Properties predicted by machine learning (not first-principles results)

* Cu3CdSbS5 (space group No. 62): ML-r2SCAN+rVV10 unscreened plasma frequency 0.83 eV
* TiAuZn2 (space group No. 216): ML-r2SCAN unscreened plasma frequency 4.56 eV
* Tm2Co3Os (space group No. 51): ML-r2SCAN unscreened plasma frequency 2.52 eV
* Sc2CaSb3 (space group No. 115): ML-r2SCAN unscreened plasma frequency 3.63 eV
* Ag6Zn8Al (space group No. 148): ML-r2SCAN unscreened plasma frequency 6.34 eV
* Ti3RhZn8 (space group No. 160): ML-r2SCAN unscreened plasma frequency 2.24 eV
* SrMgCs2Ge2 (space group No. 164): ML-r2SCAN unscreened plasma frequency 1.84 eV
* LaCu2Ga4 (space group Cmmm): ML-r2SCAN unscreened plasma frequency 5.65 eV
* Nb2PdSe6 (space group No. 187): ML-r2SCAN unscreened plasma frequency 1.82 eV
* Fe2AlGeSi (space group No. 51): ML-r2SCAN unscreened plasma frequency 2.98 eV
* AgAu4Zn7 (space group No. 2): ML-r2SCAN unscreened plasma frequency 6.65 eV
* Y3TeAl2 (space group P4/mmm): ML-r2SCAN unscreened plasma frequency 3.19 eV
* NiFe5B16N16S6 (space group C2): ML-r2SCAN unscreened plasma frequency 0.92 eV
* TaW5Mo2 (space group Pbam): ML-r2SCAN unscreened plasma frequency 6.39 eV
* Mg9Sc2Al2Pd31 (space group No. 164): ML-r2SCAN unscreened plasma frequency 3.74 eV
* V2ReCo (space group P4/mmm): ML-r2SCAN unscreened plasma frequency 4.28 eV
* Fe3Ni8 (space group No. 123): ML-r2SCAN unscreened plasma frequency 6.08 eV
* La4TiCo5Ag2Po (space group No. 2): ML-r2SCAN unscreened plasma frequency 1.73 eV
* Cs6HgO2 (space group No. 162): ML-r2SCAN+rVV10 unscreened plasma frequency 1.15 eV
* CrMo2Te4Se2 (space group No. 160): ML-r2SCAN+rVV10 unscreened plasma frequency 1.15 eV
* GdOs2P2 (space group I4/mmm): ML-r2SCAN unscreened plasma frequency 4.31 eV
* Y6In2Co3Rh3 (space group No. 63): ML-r2SCAN unscreened plasma frequency 2.02 eV
* Ca2MnZn3Ge4 (space group No. 115): ML-r2SCAN unscreened plasma frequency 4.22 eV
* Ti4WIr5 (space group No. 123): ML-r2SCAN unscreened plasma frequency 5.52 eV
* MnNi2RuRh (space group P21/m): ML-r2SCAN unscreened plasma frequency 2.93 eV
* Sc7Sn3C2 (space group Cmmm): ML-r2SCAN unscreened plasma frequency 2.19 eV
* La12AlGa2Ru3 (space group P1): ML-r2SCAN unscreened plasma frequency 1.45 eV
* BPtAl (space group No. 63): ML-r2SCAN unscreened plasma frequency 5.31 eV
* HfZrMnCo (space group No. 99): ML-r2SCAN unscreened plasma frequency 3.53 eV
* Ca3Au2Al7 (space group No. 166): ML-r2SCAN unscreened plasma frequency 4.88 eV
* KZrV6 (space group No. 198): ML-r2SCAN unscreened plasma frequency 1.73 eV
* Rh3Pt8Zn2 (space group No. 2): ML-r2SCAN unscreened plasma frequency 3.03 eV